Estimates from a network trained on simulations for possibly hypothetical materials (not calculations)

At the ML-r2SCAN+rVV10 level, GeN5 (space group Cm) shows an effective mass of holes of 3.5 m_e.